Machine-learning estimates, not calculations

α-quartz GeO2 (P3121), magnesium–fluorine defect pair (Mg(Ge)–F(O)) | ML-estimated hybrid DFT (HSE06) | binding energy Eb for Fermi level at the host's own trapped hole's level (positive = bound) 0.45 eV
ceria (CeO2) (Fm-3m), Hf on Ce's site next to interstitial Cu | ML-predicted hybrid DFT (HSE06) | binding energy Eb for Hf(Ce)^0 + Cu(i)^- -> (Hf(Ce)-Cu(i))^- (positive = bound) 0.54 eV
GaN, yttrium–lithium defect pair (Y(Ga)–Li(Ga)) | estimated hybrid DFT (HSE06) | binding energy Eb for Li(Ga)^- + Y(Ga)^0 -> (Li(Ga)-Y(Ga))^- (positive = bound) 0.24 eV
zinc-blende Si0.5Ge0.5 (F-43m), vacancy–nitrogen defect pair (Vac(Ge)–N(Ge)), an ordered alloy | ML-hybrid DFT (HSE06) | binding energy Eb for N(Ge)^- + Vac(Ge)^- -> (N(Ge)-Vac(Ge))^2- (positive = bound) 1.04 eV
bixbyite In2O3, yttrium–silicon defect pair (Y(In)–Si(In)) | ML-estimated hybrid DFT (HSE06) | binding energy Eb for Fermi energy at the conduction band edge (positive = bound) 0.19 eV
hexagonal La2O3 (P-3m1), manganese–carbon defect pair (Mn(i)–C(La)) | ML-predicted hybrid DFT (HSE06) | binding energy Eb for C(La)^3+ + Mn(i)^5+ -> (C(La)-Mn(i))^8+ (positive = bound) 0.44 eV
zinc-blende BAs, titanium–titanium defect pair (Ti(B)–Ti(B)) | ML-predicted hybrid DFT (HSE06) | binding energy Eb for Ti(B)^0 + Ti(B)^+ -> (Ti(B)-Ti(B))^+ (positive = bound) 0.22 eV
Ge, sodium–tin defect pair (Na(i)–Sn(Ge)) | ML-predicted hybrid DFT (HSE06) | binding energy Eb for Sn(Ge)^0 + Na(i)^+ -> (Sn(Ge)-Na(i))^+ (positive = bound) 0.04 eV